# A fitted model's guesses for possibly hypothetical materials

With ML-r²SCAN, we obtain for RbBiSeF2 [Cmcm] a clamped-ion dielectric permittivity ε(∞) of 4.37.

Calculations on Gd$_2$HgO$_4$ [C2/m] with ML-HSE06, on the structure from r2SCAN+U yield a clamped-ion dielectric permittivity ε(∞) of 4.16.

With ML-r2SCAN and r2SCAN+rVV10, we obtain for K$_3$Mg$_4$TaSe$_7$S [P2$_1$] a clamped-ion dielectric permittivity ε(∞) of 4.05.

Calculations on Ti5SbO12 [P-421m] with ML-HSE yield a clamped-ion dielectric permittivity ε(∞) of 6.13.